Output of a DFT surrogate for materials that may not exist

We ran ML-r2SCAN meta-GGA on trigonal KCu$_3$At$_4$Pt$_4$S$_{24}$ in P312 and found that its hole effective mass is 2.53 m_e.

We ran ML-r²SCAN+rVV10 on monoclinic C$_8$H$_{18}$Se$_2$Te in C2/c and found that its hole effective mass is 5.5 m_e.

When tetragonal NaTaWN$_4$ in I$\bar{4}$ is calculated with ML-r2SCAN meta-GGA, the hole effective mass is 1.86 m_e.

We ran ML-r²SCAN+rVV10 on triclinic SrH$_{10}$C$_3$SN$_{11}$ in P$\bar{1}$ and found that its hole effective mass is 10.4 m_e.

When monoclinic TeH$_{12}$C$_8$N$_3$ in P2$_1$/m is calculated with ML-r²SCAN+rVV10, the hole effective mass is 3.20 m_e.

When cubic CrSbSe in P2$_1$3 is calculated with ML-r2SCAN meta-GGA, the hole effective mass is 0.53 m_e.

We ran ML-r2SCAN meta-GGA on orthorhombic K$_2$Zn$_2$ZrS$_5$ in Cmcm and found that its hole effective mass is 0.80 m_e.

We ran ML-r²SCAN+rVV10 on monoclinic C$_6$H$_6$Zn$_5$ in P2$_1$/c and found that its hole effective mass is 1.30 m_e.

We ran ML-r²SCAN+U on monoclinic KAgV$_2$Te$_2$O$_{12}$ in Cc and found that its hole effective mass is 8.5 m_e.

When tetragonal MgGa$_2$Te$_4$ in I$\bar{4}$ is calculated with ML-r²SCAN+rVV10, the hole effective mass is 0.68 m_e.

When rhombohedral Ra$_3$Y$_4$O$_9$ in R$\bar{3}$ is calculated with ML-r²SCAN+rVV10, the hole effective mass is 2.96 m_e.

We ran ML-r²SCAN+rVV10 on orthorhombic BaSr$_2$MgSe$_4$ in Cmcm and found that its hole effective mass is 1.09 m_e.

We ran ML-r²SCAN+rVV10 on tetragonal Np$_2$SiSe$_2$I$_8$F$_8$ in I$\bar{4}$c2 and found that its hole effective mass is 2.66 m_e.

When triclinic Fr$_4$Cs$_2$Sb$_2$AsH$_3$ in P$\bar{1}$ is calculated with ML-r²SCAN+rVV10, the hole effective mass is 2.22 m_e.

We ran ML-r2SCAN meta-GGA on Cd4Ni3O10 in P21/c and found that its hole effective mass is 4.2 m_e.

When CrTi2V3(PO4)6 in P1 is calculated with ML-r²SCAN+U, the hole effective mass is 26.8 m_e.

When KInSb4 in I4mm is calculated with ML-r2SCAN meta-GGA, the hole effective mass is 0.38 m_e.

When monoclinic CaNi$_2$O$_4$ in P2$_1$/c is calculated with ML-r²SCAN+U, the hole effective mass is 3.3 m_e.

We ran ML-r²SCAN+U on tetragonal YbCoGaO$_4$ in P4bm and found that its hole effective mass is 4.7 m_e.

When WNa2Br4Cl2 in #12 is calculated with ML-r²SCAN+U+rVV10, the hole effective mass is 3.3 m_e.

When tetragonal Cs$_3$MnBr$_5$ in I4/mcm is calculated with ML-r²SCAN+U+rVV10, the hole effective mass is 5.2 m_e.

We ran ML-r2SCAN meta-GGA on Na2SiP2 in Ibam and found that its hole effective mass is 0.93 m_e.

When Ca3In2As4 in Pnnm is calculated with ML-r²SCAN+rVV10, the hole effective mass is 0.33 m_e.

When AlRhZrO5 in P21/c is calculated with ML-r2SCAN meta-GGA, the hole effective mass is 3.6 m_e.